Estimates, from a fitted model

# ML-estimated Young's modulus [GPa]
HoTi2 76
Te2O 45.9
Ba0.42Ni4Sb9.45Sn2.55 105
Fe1.96Ni2.04 203
KHoP4O12 70
ZrSi0.02Ni4.98 230
TiB2C2 436
Ho2CdGe2 (#127) 128
MgH12C4N 19.8
LiHo2C 62
Ni3Rh 224
Sc1.04Yb0.96Si2Se7 52
LuMn2 134
NiInSiO4 (#82) 165
Nb1.8Ti1.2 (#194) 78
C7H6O4Ni 26.2